Surrogate-model predictions

Q: What does estimated HSE06 give for interstitial Be next to interstitial Fe in β-Ga2O3 (remark: shallow levels aren't counted)?
A: The +3/+2 level below the conduction band minimum is 1.39 eV.

Q: What does ML-estimated r2SCAN give for Nb_Si + V_Si complex [+2] in SiC (4H)?
A: The migration barrier is 4.84 eV.

Task: estimate the ML-estimated HSE06 result for substitutional Zr on the Al sublattice beside S at an O site in α-Al2O3 (remark: shallow levels aren't counted).
Answer: +1/0 level relative to the VBM 5.97 eV

Q: What does ML-estimated HSE06 give for the 1NN complex of one O atom in an interstitial position with P occupying one Zn site in zinc-blende ZnSe [F-43m]?
A: The binding energy (positive if they attract) (between neutral defects) is 0.5 eV.

Task: estimate the ML-predicted HSE06 result for a complex of Cl substituting for O and one In atom in place of a host Zr atom at nearest-neighbour separation in monoclinic ZrO2.
Answer: binding energy when E_F lies at the conduction band's bottom 0.9 eV

Task: estimate the ML-predicted HSE06 result for the nearest-neighbour configuration of the Li-on-Hf substitution and substitutional P on the Hf site in polar orthorhombic HfO2 (remark: shallow levels aren't counted).
Answer: ε(-4/-6) referenced to the valence band edge 5.58 eV

Task: estimate the surrogate HSE06 result for Zn occupying one Ge site next to S substituting for Ge in diamond-cubic Ge [Fd-3m].
Answer: complex binding energy with E_F at the valence band's top 1.73 eV

Task: estimate the estimated r2SCAN result for the Zn_Ir-V_Ir pair in fcc Ir.
Answer: hopping barrier for long-range diffusion 2.33 eV

Q: What does ML-estimated HSE06 give for the Hf_Si-V_N pair in Si2N2O [Cmc21] (remark: shallow levels aren't counted)?
A: The distance of the -1/-2 level below the conduction band is 0.76 eV.

Task: estimate the ML-estimated HSE06 result for As on Mg's site next to In on Mg's site in rock-salt MgO (remark: shallow levels aren't counted).
Answer: thermodynamic 0/-1 level above the valence band 6.01 eV

Q: What does ML-predicted HSE06 give for a complex of Li at a Mo site and substitutional Si on the S sublattice in 2H-MoS2 [P63/mmc]?
A: The binding energy (positive if they attract) (Fermi level at mid-gap) is 1.73 eV.

Q: What does ML-HSE06 give for substitutional gallium on the indium sublattice next to a Na_In substitution in bixbyite In2O3 [Ia-3]?
A: The energy gain upon Ga_In(0) + Na_In(0) → Ga_In–Na_In(0) is 0.49 eV.